Estimates for ideal, clean interfaces

Compound	Theory	Remark	Interface separation energy [J m-2]
hexagonal WSe$_2$(0001) covered by tetragonal WSi$_2$(110)	estimated r²SCAN+rVV10	this method failed a lab check: work of separation	0.62